{"formula": "La3Th3SiAg11", "sg": "I-4m2, No. 119", "xc": "ML-r²SCAN+rVV10", "enthalpy of formation [eV/atom]": -0.23}
{"formula": "junction between β-Al0.5In0.5GaO3 and β-Al0.25In0.5Ga1.25O3 (substrate: β-Al0.5In0.25Ga1.25O3(010))", "xc": "an ML model of a dielectric-dependent hybrid + spin-orbit coupling", "remark": "this method failed a lab check", "conduction band offset E_c(β-Al0.25In0.5Ga1.25O3) − E_c(β-Al0.5In0.5GaO3) [eV]": -0.18}
{"formula": "film of largely disordered W3Cu on a-ZrO2, with 4.5 interfacial O atoms per nm²", "xc": "ML-DFT (r2SCAN)", "remark": "a learned potential made the glass; this method failed a lab check", "effective workfunction Φ_eff [eV]": 4.28}
{"formula": "amorphous germanium-antimony-sulfur (12 at.% Ge, 18 at.% Sb and 70 at.% S)", "xc": "an ML model of a learned potential", "mass per unit volume [g/cc]": 3.15}